{"compound": "hexagonal LiH", "space_group": "P6₃/mmc, hexagonal", "method": "ML-DFT (r2SCAN)", "effective hole mass [m_0]": 0.69}